At the ML-r²SCAN+rVV10 with HSE06 band edges level, a Tm(0001) contact on CaS(100) (remark: this method failed a lab check; 4f levels left out) shows an electron barrier of 0.20 eV. According to ML-r²SCAN+rVV10 with HSE06 band edges, a TmMg(100) contact on cubic SrZrO₃(100) (remark: this method failed a lab check; 4f levels left out) has an electron barrier of 0.43 eV. According to ML-r²SCAN+rVV10 with HSE06 band edges, a V₃Sn(111) contact on InSe(0001) (P6₃/mmc) (remark: this method failed a lab check) has an electron barrier of 0.74 eV. According to ML-r²SCAN+rVV10 with HSE06 band edges, a CoSi(110) contact on monoclinic HfZrO₄(001) [ferroelectric hafnia (100)], fit 4 (remark: this method failed a lab check) has an electron barrier of 1.42 eV. According to ML-r²SCAN+rVV10 with HSE06 band edges, Fd-3m LaPt2(111) on I-42d CaGeN2(101) (remark: this method failed a lab check) has an electron barrier of 1.82 eV. According to ML-r²SCAN+rVV10 with HSE06 band edges, a TiGe₂(111) contact on TlBiTe₂(0001) (remark: this method failed a lab check) has an electron barrier of -0.16 eV. At the ML-r²SCAN+rVV10 with HSE06 band edges level, a V(110) contact on RbHgF₃(100) (remark: this method failed a lab check) shows an electron barrier of -0.28 eV. At the ML-r²SCAN+rVV10 with HSE06 band edges level, a RhSi(100) contact on BaZrO₃(100) (remark: this method failed a lab check) shows an electron barrier of 1.40 eV. According to ML-r²SCAN+rVV10 with HSE06 band edges, a TiN(100) contact on AgCuS(010) (remark: this method failed a lab check) has an electron barrier of 0.31 eV. According to ML-r²SCAN+rVV10 with HSE06 band edges, R-3m Bi(01-12) on R-3m NaErS2(10-14), fit 2 (remark: this method failed a lab check; 4f levels left out) has an electron barrier of 1.32 eV. According to ML-r²SCAN+rVV10 with HSE06 band edges, a TiW(110) [bcc (110)] contact on RuS₂(100) (remark: this method failed a lab check) has an electron barrier of 0.10 eV. According to ML-r²SCAN+rVV10 with HSE06 band edges, a ZrGe(110) contact on BaSnO₃(100), fit 3 (remark: this method failed a lab check) has an electron barrier of -0.58 eV. At the ML-r²SCAN+rVV10 with HSE06 band edges level, a Co₂Si(100) contact on rhombohedral Ga₂O₃(0001) (remark: this method failed a lab check) shows an electron barrier of 1.26 eV. According to ML-r²SCAN+rVV10 with HSE06 band edges, a Fe(110) contact on Cu₂HgSiTe₄(001) (remark: this method failed a lab check) has an electron barrier of 0.41 eV. According to ML-r²SCAN+rVV10 with HSE06 band edges, Pm-3m CoGa(110) on F-43m GaAs(110) (remark: this method failed a lab check) has an electron barrier of 0.41 eV. According to ML-r²SCAN+rVV10 with HSE06 band edges, Cmmm Nb5B6(010) on P3121 AlPO4(0001) (remark: this method failed a lab check) has an electron barrier of 2.62 eV. At the ML-r²SCAN+rVV10 with HSE06 band edges level, a Zn(0001) contact on CaWO₄(101) (remark: this method failed a lab check) shows an electron barrier of 1.76 eV. According to ML-r²SCAN+rVV10 with HSE06 band edges, a Ta(110) contact on AlN(112̄0) (remark: this method failed a lab check) has an electron barrier of 2.37 eV. According to ML-r²SCAN+rVV10 with HSE06 band edges, a TiTe₂(0001) contact on orthorhombic BaTiO₃(010) (remark: this method failed a lab check) has an electron barrier of 1.50 eV. At the ML-r²SCAN+rVV10 with HSE06 band edges level, a MnPt(110) contact on AgGaTe₂(101) (remark: this method failed a lab check) shows an electron barrier of 0.58 eV. At the ML-r²SCAN+rVV10 with HSE06 band edges level, a Cu(111) contact on BiTaO₄(010) (remark: this method failed a lab check) shows an electron barrier of 2.05 eV. According to ML-r²SCAN+rVV10 with HSE06 band edges, a Nb₂₁S₈(100) contact on InSe(0001) (P6₃/mmc) (remark: this method failed a lab check) has an electron barrier of 0.63 eV. At the ML-r²SCAN+rVV10 with HSE06 band edges level, P4132 Nb3Al2C(110) on R-3m KNdS2(10-14) (remark: this method failed a lab check; 4f levels left out) shows an electron barrier of 0.55 eV. At the ML-r²SCAN+rVV10 with HSE06 band edges level, Fm-3m Co2MnGe(111) on P-43m Cu3VS4(110) (remark: this method failed a lab check) shows an electron barrier of 0.69 eV.